Surrogate-model predictions

Mn atom at an interstitial site, q = 0 in ZnTe (F-43m) (zinc-blende) was studied in estimated HSE06, where its migration barrier equals 0.48 eV.